Formula, Symmetry, Method, Estimated excess of the optical onset over the energy gap [eV]
Mg₄MnS₅, I-4, ML-r²SCAN+rVV10 shifted to the HSE06 gap, 0.111
Rb4U3O10, Cmmm, ML-r²SCAN+U shifted to the HSE06 gap, 1.260
Sr2ZnAs2, Pmn21, ML-r²SCAN shifted to the HSE06 gap, 0.138
K₂ZrSi₂O₇, C2/c, ML-r²SCAN shifted to the HSE06 gap, 0.297
C₁₂H₁₀Cl₂N₂O₄Sn, P-1, ML-r²SCAN+rVV10 shifted to the HSE06 gap, 0.075
Nb₃Sn₈SeS₂Cl₁₉, P3m1, ML-r²SCAN+rVV10 shifted to the HSE06 gap, 0.086
CsAcTe2, P42/nmc, ML-r²SCAN+rVV10 shifted to the HSE06 gap, 0.457
KMnO4, Pnma, ML-r²SCAN shifted to the HSE06 gap, 0.061
C9H13NO3S2, Pmn21, ML-r²SCAN+rVV10 shifted to the HSE06 gap, 0.067
Rb₄Y₂ZnBr₄Cl₁₀, P-1, ML-r²SCAN+rVV10 shifted to the HSE06 gap, 0.085
Ba₅Mg₂Sb₅F, Cmcm, ML-r²SCAN+rVV10 shifted to the HSE06 gap, 0.562
Mn₁₁Nb₄O₂₁, P-3c1, ML-r²SCAN+U shifted to the HSE06 gap, 0.259
SbMg₃InS₅, P1, ML-r²SCAN shifted to the HSE06 gap, 0.208
C₈H₂₀Ga₂O₂, P-1, ML-r²SCAN+rVV10 shifted to the HSE06 gap, 0.149
Ba4BiAsCl2, P2/m, ML-r²SCAN shifted to the HSE06 gap + SOC, 0.112
RbSrAg₂At₁₄Cl₃, C2/m, ML-r²SCAN+rVV10 shifted to the HSE06 gap, 0.305